Estimates, from a fitted model

Regarding Sr3Ge6Se12N2, its ML-estimated highest phonon frequency is 560 cm^-1. Tb2MnIrO6 shows an ML-estimated highest Raman-active frequency of around 582 cm-1.